These notes report only estimates from a machine-learned model of what the named methods would give, not calculations or measurements. Some random noise has been added.

The entry for the AuCu (relaxed from COD 9004223)/Si(001) interface with Sb on a host lattice site (remark: an idealized interface) records the ML-r2SCAN solute segregation energy (energy with the dopant at its preferred interface site less that with it in the semiconductor) as about -0.73 eV.
Evaluating the dopant segregation energy (positive if the dopant prefers the semiconductor interior to every interface site) for the YSb/Ge(001) heterointerface hosting an interstitial Pd atom (remark: an idealized interface) with ML-r2SCAN gives -2.0 eV.
For a system consisting of an interstitial Pd atom at the interface between YGe and SiGe(110) (remark: an idealized interface), the ML-r2SCAN segregation energy (negative when the best interface site is more stable than a site inside the semiconductor) is -1.7 eV.
Going by ML-r2SCAN, the bulk-to-interface segregation energy for a single Li interstitial at the junction of Rh2Ge (Co2Si type) and Si(001) (remark: an idealized interface) should be -1.2 eV.
Going by ML-r2SCAN, the segregation energy (final minus initial energy as the dopant leaves the semiconductor interior for the best interface site) for a single Ag interstitial at the boundary between Si(111) and a film of MgGa2 (relaxed from COD 1523559) (remark: an idealized interface) should be -2.8 eV.
Using ML-r2SCAN, we find that the best-site segregation energy (interface minus semiconductor interior) for Fe at an interstitial site where Ni2Si meets Ge(111) (remark: an idealized interface) is -2.52 eV.
The ML-r2SCAN prediction for the solute segregation energy (energy with the dopant at its preferred interface site less that with it in the semiconductor) of S at an interstitial site at the Zr3Si2/Ge(110) interface (remark: an idealized interface) is -1.6 eV.
If ML-r2SCAN is used for V3Si on Ge(001) with an extra Nb atom between lattice sites at the interface (remark: an idealized interface), the resulting interfacial dopant segregation energy is -3.2 eV.
The interface segregation energy for B substituting for Si at the SiGe(110) face beneath a layer of Ta (remark: an idealized interface), according to ML-r2SCAN, is -1.6 eV.
For AuAl2 (fluorite type) on SiGe(001) with a single Zn atom replacing Si at the interface (remark: an idealized interface), we find the ML-r2SCAN best-site segregation energy (interface minus semiconductor interior) to be -1.5 eV.
For the dopant segregation energy (best interface site relative to the semiconductor interior, negative if the interface is preferred) of the H interstitial sitting between the NiGe (MnP type) film and the Si(111) surface (remark: an idealized interface), ML-r2SCAN yields -0.9 eV.
As for the B-on-Si substitution at the interface that Si(111) forms with Mo (remark: an idealized interface), the energy of segregation (dopant at the optimal interface site minus dopant in the semiconductor) with ML-r2SCAN comes out at -0.48 eV.
